Neural-network predictions for known or invented materials

crystal & symmetry & case & theory & energy of formation [eV] \\
\hline
CuNi₈Pd & No. 83 & neutral copper vacancy defect (VCu), copper-rich environment & ML-r2SCAN+rVV10 & 1.5 \\
Gd₂W₃O₁₂ (gadolinium tungstate) & No. 113 & neutral oxygen vacancy defect (VO), oxygen-rich environment & ML-r²SCAN & 5.4 \\
Ag₂InMg₆ & No. 71 & neutral silver vacancy defect (VAg), silver-rich environment & ML-r²SCAN & 0.8 \\
Au₄Cd₂MnPd₂Sc₃ & No. 225 & neutral gold vacancy defect (VAu), gold-rich environment & ML-r²SCAN & 1.1 \\
Na3TlMo3Se5 & P-1 & neutral Se vacancy, Se-rich & ML-r²SCAN & 3.4 \\
O₂₂S₄Sb₃V & No. 1 & neutral vanadium vacancy defect (Va_{V}), vanadium-rich environment & ML-r2SCAN+rVV10 & 13.4 \\
Mn₅N₆Zr & No. 12 & neutral nitrogen vacancy defect (VN), nitrogen-rich environment & ML-r²SCAN & 0.6 \\
AsNa₂Rb & No. 225 & neutral sodium vacancy defect (VNa), sodium-rich environment & ML-r2SCAN+rVV10 & 1.0 \\